According to ML-r²SCAN+rVV10, monoclinic Na2TeI4Cl2 (space group C2/m) has an electron effective mass of 0.62 m_e.

According to ML-DFT-r2SCAN, Sr2InAlO5 (space group P-1) has an electron effective mass of 0.41 m_e.

At the ML-DFT-r2SCAN level, trigonal Cs3TlAu6S5 (space group P31m) shows an electron effective mass of 0.80 m_e.

At the ML-r²SCAN+rVV10 level, monoclinic C6H4BrNO2Nd (space group C2/c) shows an electron effective mass of 6.0 m_e.

At the ML-r²SCAN+rVV10 level, monoclinic Na3Cd2TaO6 (space group C2/m) shows an electron effective mass of 0.41 m_e.

At the ML-r²SCAN+rVV10 level, Sn16TePb7S40 (space group Ibam) shows an electron effective mass of 0.74 m_e.

At the ML-r²SCAN+rVV10 level, cubic Sr2AgSb (space group Fm-3m) shows an electron effective mass of 0.157 m_e.

At the ML-DFT-r2SCAN level, triclinic Na3ReH8 (space group P1) shows an electron effective mass of 1.38 m_e.

According to ML-r²SCAN+rVV10, trigonal TiSnBr6 (space group P-31c) has an electron effective mass of 6.7 m_e.

At the ML-r²SCAN+U level, triclinic CoLaV4O12 (space group P1) shows an electron effective mass of 10.1 m_e.

At the ML-r²SCAN+rVV10 level, C12H12Ti4O3 (space group P-1) shows an electron effective mass of 10.6 m_e.

At the ML-r²SCAN+rVV10 level, orthorhombic Cd2Be3Se4S (space group Cmc21) shows an electron effective mass of 0.249 m_e.

At the ML-r²SCAN+rVV10 level, orthorhombic NaAuThSe3 (space group Cmcm) shows an electron effective mass of 0.85 m_e.

According to ML-DFT-r2SCAN, monoclinic SnIrSe (space group P21) has an electron effective mass of 1.56 m_e.

At the ML-DFT-r2SCAN level, rhombohedral KAsO2NH (space group R-3) shows an electron effective mass of 0.57 m_e.

According to ML-r²SCAN+rVV10, tetragonal In2Si2Sn2WO12 (space group P42/mmc) has an electron effective mass of 1.42 m_e.